Estimates, from a fitted model

# ML-estimated shear modulus [GPa]; ML-estimated bulk modulus [gigapascals]; ML-estimated melting point [K]; ML-estimated Young's modulus [GPa]
La1.98Sr0.02CuSe4 (Cmce, #64): 30 62 1600 77
SrCa6Mg2H2O10: 58 94 1700 140
EuSr2N2: 35 63 1600 85
Mg2Si0.49Sn0.5Bi0.006P0.004: 40 48.1 1200 89
Ni3PrB9: 130 206 2100 332
YGa3 (Pm-3m): 36 73 1300 94
Ti0.85W0.15C: 210 261 3100 490
Ti0.8Ta0.2C0.98: 210 260 3400 490
Zn0.92Pb0.08 (P6_3/mmc, #194): 31 69 710 86
YIn2IO4: 37 89 1800 96
Mg0.99Mn0.01O2H2: 37 40.8 1000 88
Lu6ZrO11: 80 163 2600 212
Zr9Cr3Ni9Sb14: 57 111 1600 147
ScV2H6: 55 123 1300 140
Mn3.5Fe0.5: 70 112 1400 176
SrAl2ZnO5: 60 117 1800 152